Machine-learning estimates, not calculations

## orthorhombic YGe₃(001)/trigonal Ge₂As₂Te₅(0001)
ML-predicted r2SCAN+rVV10 results
remark: this method failed a lab check: work of separation
work of separation: 0.8 J/m²

## hexagonal magnesium diboride (101̄1)/cubic scandium antimonide (100)
ML-predicted r2SCAN+rVV10 results
work of separation: 1.49 J/m²

## Pm-3m Cu3Au(100) on P63/mcm Zr5Al3C(10-10)
ML-predicted r2SCAN+rVV10 results
work of separation: 3.61 J/m²

## rhombohedral Y₆WO₁₂(112̄0)/rhombohedral RbHoO₂(101̄4)
ML-predicted r2SCAN+rVV10 results
work of separation: 1.11 J/m²

## fcc rhodium(111)/cubic YPd₃(110)
ML-predicted r2SCAN+rVV10 results
work of separation: 3.55 J/m²

## rhombohedral Ba₃As₂O₈(0001)/rhombohedral La₄Ti₃O₁₂(0001)
ML-predicted r2SCAN+rVV10 results
work of separation: 1.5 J/m²

## bcc chromium(110)/cubic cobalt disilicide (110)
ML-predicted r2SCAN+rVV10 results
work of separation: 4.08 J/m²

## hexagonal tungsten disulfide (0001)/perovskite yttrium scandate (110)
ML-predicted r2SCAN+rVV10 results
work of separation: 0.35 J/m²

## rhombohedral indium fluoride (101̄4)/kesterite CZTS(001)
ML-predicted r2SCAN+rVV10 results
work of separation: 0.99 J/m²

## orthorhombic Nb₃B₄(001)/orthorhombic ScAlN₂(010) [wurtzite (10-10)]
ML-predicted r2SCAN+rVV10 results
remark: this method failed a lab check: work of separation
work of separation: 2.52 J/m²

## P4/nmm TmOI(001) on P21/c XeF4(10-2)
ML-predicted r2SCAN+rVV10 results
work of separation: 0.16 J/m²

## orthorhombic nickel germanide (001)/bcc chromium(100)
ML-predicted r2SCAN+rVV10 results
work of separation: 3.29 J/m²